These calculated values have been blurred a little, so none is exact.

For a PtTe2/HfSe2 van der Waals heterostructure (remark: unreliable, as it has next to no gap; this method failed a lab check: barrier for holes), we find the approximate r2SCAN+rVV10 with HSE06 band edges band offset VBM(HfSe2) − VBM(PtTe2) to be about -1.71 eV.
Approximate r2SCAN+rVV10 with HSE06 band edges predicts the band offset VBM(SnS2) − VBM(CaI2) for CaI2 on SnS2 (remark: this method failed a lab check: barrier for holes) to be about -0.15 eV.
The value we adopt for the approximate r2SCAN+rVV10 with HSE06 band edges band offset VBM(ZrS2) − VBM(WS2) of a WS2/ZrS2 van der Waals heterostructure (remark: this method failed a lab check: barrier for holes) is -1.1 eV.
The approximate r2SCAN+rVV10 with HSE06 band edges value of the band offset VBM(GaS) − VBM(CaFI) for a CaFI/GaS van der Waals heterostructure (remark: this method failed a lab check: barrier for holes) is 0.48 eV.
Modelling a BiOCl/HfSe2 van der Waals heterostructure (remark: this method failed a lab check: barrier for holes) with approximate r2SCAN+rVV10 with HSE06 band edges, one finds that the band offset VBM(HfSe2) − VBM(BiOCl) is about 2.1 eV.
Modelling a MoTeSe/PtSe2 van der Waals heterostructure (remark: this method failed a lab check: barrier for holes) with approximate r2SCAN+rVV10 with HSE06 band edges, one finds that the band offset VBM(PtSe2) − VBM(MoTeSe) is 0.09 eV.
Next is a MoTeS/ZrS2 van der Waals heterostructure (remark: this method failed a lab check: barrier for holes), where approximate r2SCAN+rVV10 with HSE06 band edges puts the band offset VBM(ZrS2) − VBM(MoTeS) at -0.97 eV.
The approximate r2SCAN+rVV10 with HSE06 band edges functional places the band offset VBM(MoS2) − VBM(BiTeCl) for a BiTeCl/MoS2 van der Waals heterostructure (remark: this method failed a lab check: barrier for holes) at 1.1 eV.
Entry for a SnSb2Te4/SnSe2 van der Waals heterostructure (remark: unreliable, as it has next to no gap; this method failed a lab check: barrier for holes): approximate r2SCAN+rVV10 with HSE06 band edges band offset VBM(SnSe2) − VBM(SnSb2Te4) = -1.3 eV.
The entry for ZrSe2 on GaSe (remark: this method failed a lab check: barrier for holes) records the approximate r2SCAN+rVV10 with HSE06 band edges band offset VBM(GaSe) − VBM(ZrSe2) as -0.66 eV.
Here the band offset VBM(PbI2) − VBM(CdCl2) for a CdCl2/PbI2 van der Waals heterostructure (remark: this method failed a lab check: barrier for holes) is given by approximate r2SCAN+rVV10 with HSE06 band edges as about 2.5 eV.
With exchange and correlation described by approximate r2SCAN+rVV10 with HSE06 band edges, the band offset VBM(WSSe) − VBM(WSeTe) for a WSeTe/WSSe van der Waals heterostructure (remark: this method failed a lab check: barrier for holes) is about -0.90 eV.
For HfS2 on Cu2WS4 (remark: this method failed a lab check: barrier for holes), the band offset VBM(Cu2WS4) − VBM(HfS2) expected from approximate r2SCAN+rVV10 with HSE06 band edges is about 0.8 eV.
The band offset VBM(Mo0.5W0.5S2) − VBM(MoSeTe) for a MoSeTe/W0.5Mo0.5S2 van der Waals heterostructure (remark: this method failed a lab check: barrier for holes), according to approximate r2SCAN+rVV10 with HSE06 band edges, is about -0.97 eV.
The approximate r2SCAN+rVV10 with HSE06 band edges value of the band offset VBM(Mo0.75W0.25Te2) − VBM(MoTeS) for MoTeS on Mo0.75W0.25Te2 (remark: this method failed a lab check: barrier for holes) is about 1.26 eV.
For GaSe on Bi2Se3 (remark: this method failed a lab check: barrier for holes), approximate r2SCAN+rVV10 with HSE06 band edges gives the band offset VBM(Bi2Se3) − VBM(GaSe) as -0.03 eV.
Approximate r2SCAN+rVV10 with HSE06 band edges puts the band offset VBM(In2Se3-oct) − VBM(PtSSe) for a PtSSe/In2Se3-oct van der Waals heterostructure (remark: this method failed a lab check: barrier for holes) at about -1.0 eV.
